Calculated results with some random noise added

compound	system	method	charge-neutral pair binding energy [eV]
zinc-blende GaSb	vacancy of Ga next to interstitial H	approximate HSE06	1.98